Machine-learning estimates for materials that may not exist:

We ran ML-r2SCAN on Ca3Cu8Ga3 (I41/amd) and found that its 550 nm reflectance is 63.6 %.
We ran ML-r2SCAN on NaCr2CuRh3Pb7 (R3) and found that its 550 nm reflectance is 54.8 %.
When ordered TaW1.5Mo1.5 (Immm) is calculated with ML-r2SCAN, the 550 nm reflectance is 56.4 %.
We ran ML-r2SCAN on ScHfTiCu (Pbcm) and found that its 550 nm reflectance is 55.8 %.
We ran ML-r2SCAN on Ca2Sc9Zn12Si6Ge4 (Amm2) and found that its 550 nm reflectance is 52.0 %.
When Ce3RuPdAgIn3 (P-6) is calculated with ML-r2SCAN, the 550 nm reflectance is 53.6 %.
We ran ML-r2SCAN on Ta2NbC3 (Immm) and found that its 550 nm reflectance is 50.3 %.
We ran ML-r2SCAN on Sr2NiSnAl4 (Amm2) and found that its 550 nm reflectance is 46.7 %.
When Ba2Pd3CoSb4 (P-4m2) is calculated with ML-r2SCAN, the 550 nm reflectance is 40.5 %.
We ran ML-r2SCAN on Ag4ZnTe3 (I4/mmm) and found that its 550 nm reflectance is 44.6 %.
When ScNb2Ru2 (I4/mmm) is calculated with ML-r2SCAN, the 550 nm reflectance is 54.7 %.
We ran ML-r2SCAN on CaLaY2 (R-3m) and found that its 550 nm reflectance is 60.4 %.
We ran ML-r2SCAN on BaYRu2Pd2 (P-3m1) and found that its 550 nm reflectance is 55.1 %.
When Ba3Sn3N4 (P4/nmm) is calculated with ML-r2SCAN, the 550 nm reflectance is 26.8 %.
When Sr3Sn4Ga4 (Immm) is calculated with ML-r2SCAN, the 550 nm reflectance is 53.7 %.
When CaZrTiNi5P4 (Immm) is calculated with ML-r2SCAN, the 550 nm reflectance is 47.5 %.